These calculated values have been blurred a little, so none is exact

{"compound": "2H-molybdenum(IV) sulfide", "system": "niobium substitutional on molybdenum adjacent to a phosphorus substitutional on sulfur (Nb_Mo–P_S)", "method": "approximate HSE", "pair binding energy ((Nb_Mo–P_S)^0 from Nb_Mo^- + P_S^- + 2 h⁺, positive means attraction) [eV]": -0.11}
{"compound": "beta-gallia", "system": "silicon substitutional on gallium adjacent to a titanium substitutional on gallium (Si_Ga–Ti_Ga)", "method": "approximate HSE", "pair binding energy (Fermi level at the host's own trapped hole's level, positive means attraction) [eV]": -0.01}
{"compound": "4H-carborundum", "space_group": "P63mc", "system": "carbon-on-silicon antisite adjacent to a vacancy on the silicon sublattice (C_Si–V_Si)", "method": "approximate HSE", "remark": "C_Si–v_Si can rearrange into a lower defect; v_Si can rearrange into a lower defect", "pair binding energy ((C_Si–V_Si)^2- from C_Si^0 + V_Si^2-, positive means attraction) [eV]": 0.26}
{"compound": "hafnium dioxide", "space_group": "Pca21", "system": "tantalum substitutional on hafnium adjacent to an yttrium substitutional on hafnium (Ta_Hf–Y_Hf)", "method": "approximate HSE", "remark": "some electrons of Ta_Hf–Y_Hf(-4) may be the host's own; some electrons of Ta_Hf(-3) may be the host's own", "pair binding energy ((Ta_Hf–Y_Hf)^4- from Ta_Hf^3- + Y_Hf^-, positive means attraction) [eV]": -0.74}
{"compound": "beta-Si3N4", "space_group": "P63/m", "system": "Mg on Si's site next to a vacancy of N", "method": "approximate HSE", "pair binding energy ((Mg_Si–V_N)^2- from Mg_Si^2- + V_N^0, positive means attraction) [eV]": 2.13}
{"compound": "hexagonal lanthanum(III) oxide", "space_group": "P-3m1", "system": "germanium substitutional on lanthanum adjacent to a silicon substitutional on lanthanum (Ge_La–Si_La)", "method": "approximate HSE", "pair binding energy (neutral defects, positive means attraction) [eV]": 2.7}
{"compound": "α-quartz silicon(IV) oxide", "space_group": "P3221", "system": "arsenic substitutional on silicon adjacent to a magnesium substitutional on silicon (As_Si–Mg_Si)", "method": "approximate HSE", "pair binding energy ((As_Si–Mg_Si)^0 from As_Si^+ + Mg_Si^-, positive means attraction) [eV]": 1.54}
{"compound": "baddeleyite (zirconium oxide)", "system": "fluorine substitutional on oxygen adjacent to a gallium substitutional on zirconium (F_O–Ga_Zr)", "method": "approximate HSE", "pair binding energy ((F_O–Ga_Zr)^0 from F_O^+ + Ga_Zr^-, positive means attraction) [eV]": 0.24}
{"compound": "germanium-I", "system": "sulfur on a lattice site adjacent to sulfur on a lattice site (S_Ge–S_Ge)", "method": "approximate HSE", "pair binding energy (Fermi level at the valence band maximum, positive means attraction) [eV]": 1.67}
{"compound": "rutile tin(IV) oxide", "space_group": "P42/mnm", "system": "zinc substitutional on tin adjacent to a zinc substitutional on tin (Zn_Sn–Zn_Sn)", "method": "approximate HSE", "remark": "the host may rearrange around Zn_Sn–Zn_Sn(-1)", "pair binding energy (Fermi level in the middle of the gap, positive means attraction) [eV]": 0.67}
{"compound": "2H-WSe2", "space_group": "P63/mmc", "system": "Cl on Se's site next to a vacancy of W", "method": "approximate HSE", "pair binding energy ((Cl_Se–V_W)^2- from Cl_Se^0 + V_W^2-, positive means attraction) [eV]": 2.51}
{"compound": "zinc-blende gallium monoarsenide", "space_group": "F-43m", "system": "beryllium substitutional on gallium adjacent to a sulfur substitutional on arsenic (Be_Ga–S_As)", "method": "approximate HSE", "pair binding energy (Fermi level at the conduction band minimum, positive means attraction) [eV]": 0.11}
{"compound": "indium gallium zinc oxide", "space_group": "P2/m", "system": "vacancy on the indium sublattice adjacent to a vacancy on the oxygen sublattice (V_In–V_O), alloy with ordered site occupancy", "method": "approximate HSE", "remark": "the host may rearrange around v_In(0)", "pair binding energy (neutral defects, positive means attraction) [eV]": 4.69}
{"compound": "zinc-blende aluminium arsenide", "system": "beryllium substitutional on aluminum adjacent to a vacancy on the aluminum sublattice (Be_Al–V_Al)", "method": "approximate HSE", "remark": "the host may rearrange around Be_Al–v_Al(0); Be_Al–v_Al can rearrange into a lower defect; v_Al can rearrange into a lower defect", "pair binding energy (neutral defects, positive means attraction) [eV]": 0.91}
{"compound": "hexagonal gallium mononitride", "system": "arsenic substitutional on nitrogen adjacent to a carbon substitutional on nitrogen (As_N–C_N)", "method": "approximate HSE", "pair binding energy ((As_N–C_N)^- from As_N^0 + C_N^-, positive means attraction) [eV]": 0.04}
{"compound": "hafnium(IV) silicate", "space_group": "I41/amd", "system": "fluorine substitutional on oxygen adjacent to a titanium substitutional on hafnium (F_O–Ti_Hf)", "method": "approximate HSE", "pair binding energy ((F_O–Ti_Hf)^0 from F_O^+ + Ti_Hf^-, positive means attraction) [eV]": 0.78}
{"compound": "cubic boron monoarsenide", "space_group": "F-43m", "system": "beryllium substitutional on boron adjacent to a beryllium substitutional on boron (Be_B–Be_B)", "method": "approximate HSE", "pair binding energy ((Be_B–Be_B)^2- from Be_B^- + Be_B^-, positive means attraction) [eV]": -0.27}
{"compound": "bixbyite indium sesquioxide", "system": "aluminum substitutional on indium adjacent to a germanium substitutional on indium (Al_In–Ge_In)", "method": "approximate HSE", "pair binding energy ((Al_In–Ge_In)^+ from Al_In^0 + Ge_In^+, positive means attraction) [eV]": -0.03}
{"compound": "cubic indium monophosphide", "space_group": "F-43m", "system": "carbon substitutional on phosphorus adjacent to a carbon substitutional on phosphorus (C_P–C_P)", "method": "approximate HSE", "pair binding energy ((C_P–C_P)^2- from C_P^- + C_P^-, positive means attraction) [eV]": -0.35}
{"compound": "carbon", "space_group": "Fd-3m", "system": "sulfur on a lattice site adjacent to sulfur on a lattice site (S_C–S_C)", "method": "approximate HSE", "pair binding energy ((S_C–S_C)^- from S_C^- + S_C^0, positive means attraction) [eV]": 2.77}
{"compound": "rhombohedral lanthanum aluminum oxide", "space_group": "R-3c", "system": "magnesium substitutional on aluminum adjacent to a vacancy on the oxygen sublattice (Mg_Al–V_O)", "method": "approximate HSE", "pair binding energy ((Mg_Al–V_O)^2+ from Mg_Al^0 + V_O^2+, positive means attraction) [eV]": 0.01}
{"compound": "wurtzite zinc monoxide", "system": "silver substitutional on zinc adjacent to an aluminum substitutional on zinc (Ag_Zn–Al_Zn)", "method": "approximate HSE", "pair binding energy (Fermi level at the valence band maximum, positive means attraction) [eV]": 0.01}
{"compound": "diamond cubic elemental silicon", "space_group": "Fd-3m", "system": "gallium on a lattice site adjacent to antimony on a lattice site (Ga_Si–Sb_Si)", "method": "approximate HSE", "pair binding energy ((Ga_Si–Sb_Si)^0 from Ga_Si^- + Sb_Si^+, positive means attraction) [eV]": 0.7}
{"compound": "zinc-blende Si0.5Ge0.5", "system": "fluorine interstitial defect adjacent to an oxygen interstitial defect (F_i–O_i), alloy with ordered site occupancy", "method": "approximate HSE", "remark": "F_i(+1) can rearrange into a lower defect; F_i can rearrange into a lower defect", "pair binding energy ((F_i–O_i)^+ from F_i^+ + O_i^0, positive means attraction) [eV]": 0.53}